{"formula": "CoTe", "sg": "P63mc", "xc": "ML-r2SCAN+U shifted to the HSE06 gap", "refractive index perpendicular to the c axis at 589 nm": 4.02}